Surrogate-model predictions

| compound | functional | remark | work of separation [J/m²] |
|---|---|---|---|
| Nb₂C(201)/LiPd(101̄0) | ML-estimated r²SCAN+rVV10 | - | 3.45 |
| SmRh(110)/ZnTe(110) | ML-estimated r²SCAN+rVV10 | this method failed a lab check: work of separation | 1.52 |
| RbHoS₂(0001)/K₂PdCl₄(100) | ML-estimated r²SCAN+rVV10 | - | 0.75 |
| Fm-3m YP(100) on Pnma SrRuO3(010) | ML-estimated r²SCAN+rVV10 | - | 3.3 |